Learned estimates of DFT results for known or invented materials:

crystal, symmetry, case, theory, remark, result
EuZn2As2, I212121, -, ML-r2SCAN+rVV10, -, average acoustic velocity 2.5 km s⁻¹
Si(SeO3)2, P21/c, -, ML-r2SCAN meta-GGA, -, valence-band density-of-states effective mass 7 m_0
TiTe2 (titanium(IV) telluride), P-3m1, -, ML-r2SCAN+D4, -, magnetization M 0.00 μB/atom
Th3Ru2Zn9, Immm, -, ML-r2SCAN meta-GGA, -, reflectance at 633 nm 61 %
CaGeTe2, R3m, -, ML-r2SCAN+rVV10, -, hole eff. mass (ab plane) 0.7 m_0
Ag2CdSnTe3S, Cm, -, ML-r2SCAN meta-GGA, -, r2SCAN band gap without spin-orbit coupling 0.3 eV
Y2Co2P2CN, P4mm, -, ML-r2SCAN meta-GGA, -, mean atomic volume 13 Å^3/atom
ClGa2P2, P63/mmc, at 300 K, ML-r2SCAN meta-GGA, -, heat-capacity-weighted anharmonic linewidth-to-frequency ratio in percent 1.6
AcBS3, Pna21, -, ML-r2SCAN and r2SCAN+rVV10, -, RI 2.3
CaZr2MoIn2, P4/mmm, -, ML-r2SCAN meta-GGA, -, dip position in the reflection spectrum 565 nm
YMgGa2Zn, I-4m2, -, ML-r2SCAN meta-GGA, -, smallest principal Drude plasma energy ħω_p 3.8 eV
BaLa(CuO3)2, C2/c, -, ML-r2SCAN meta-GGA, -, spin polarisation at the Fermi level 36 %
La2OS2, P21/c, "neutral vacant La site (VLa), La-rich", ML-r2SCAN meta-GGA, -, formation energy before relaxation 12 eV
"P-3m1 Ag2F(10-10) on R-3m Ba3P2O8(0001), fit 2", -, -, ML-r2SCAN+rVV10 with HSE06 band edges, this method failed a lab check, E_F − E_v at the interface 2.2 eV
InSbSe2, Cm, -, ML-r2SCAN+rVV10, -, density of states at the Fermi level 0.033 per eV per atom
Y3BeC, Cmcm, -, ML-r2SCAN meta-GGA, -, reflectance at 550 nm 42 %